Ni₅Zn₅V₆O₁₁F₁₀ (100) surface (space group No. 14) by ML-r²SCAN+U => surface energy σ 0.9 J/m^2